# Learned estimates of DFT results for materials that may not exist (not simulated directly)

[ML-r2SCAN] In2IrZr in Cmcm: equivalent Debye temperature for the first phonon frequency moment = 244 K
[ML-r2SCAN+U] CuGeO3 in Pbam: equivalent Debye temperature for the first phonon frequency moment = 752 K
[ML-r2SCAN] Sc4CaO7 in C2/c: equivalent Debye temperature for the first phonon frequency moment = 694 K
[ML-r2SCAN+U] Co2MnDyO6 in Pc: equivalent Debye temperature for the first phonon frequency moment = 731 K
[ML-r2SCAN] LiAtO3 in P6_3: equivalent Debye temperature for the first phonon frequency moment = 633 K
[ML-r2SCAN] GaNaAs2O7 in C2: equivalent Debye temperature for the first phonon frequency moment = 767 K
[ML-r2SCAN] Mg3Cd9Ge2Se2S12 in Pmn21: equivalent Debye temperature for the first phonon frequency moment = 342 K
[ML-r2SCAN] Te2TiMg in Fm-3m: equivalent Debye temperature for the first phonon frequency moment = 251 K
[ML-r2SCAN] Cs2GeP2 in Ibam: equivalent Debye temperature for the first phonon frequency moment = 283 K
[ML-r2SCAN] DyLiO2 in P2_1/c: equivalent Debye temperature for the first phonon frequency moment = 642 K
[ML-r2SCAN+U] VBiO3 in Pnma: equivalent Debye temperature for the first phonon frequency moment = 581 K
[ML-r2SCAN+U] HfCoTeO6 in P4_2nm: equivalent Debye temperature for the first phonon frequency moment = 718 K
[ML-r2SCAN+rVV10] Mg6Sr2Te3SeO4 in R32: equivalent Debye temperature for the first phonon frequency moment = 458 K
[ML-r2SCAN] Li2MgVBO6 in Pna21: equivalent Debye temperature for the first phonon frequency moment = 919 K
[ML-r2SCAN] RhBaAsO6 in P312: equivalent Debye temperature for the first phonon frequency moment = 715 K
[ML-r2SCAN] Ba4AgCuO6 in Cmcm: equivalent Debye temperature for the first phonon frequency moment = 446 K
[ML-r2SCAN] LiFeF6 in P-1: equivalent Debye temperature for the first phonon frequency moment = 621 K
[ML-r2SCAN] CaHfTeO6 in P-31c: equivalent Debye temperature for the first phonon frequency moment = 722 K
[ML-r2SCAN] SnCoLi2O4 in P2_1/m: equivalent Debye temperature for the first phonon frequency moment = 680 K
[ML-r2SCAN] Sr2CuH2S4O12 in P-1: equivalent Debye temperature for the first phonon frequency moment = 1045 K
[ML-r2SCAN+rVV10] BiBeCa2As in P2_1/m: equivalent Debye temperature for the first phonon frequency moment = 360 K
[ML-r2SCAN+rVV10] VLiCs2S4 in Fddd: equivalent Debye temperature for the first phonon frequency moment = 392 K
[ML-r2SCAN] Al6C in R-3m: equivalent Debye temperature for the first phonon frequency moment = 577 K
[ML-r2SCAN] AgV5AsP3 in P6_3/mcm: equivalent Debye temperature for the first phonon frequency moment = 465 K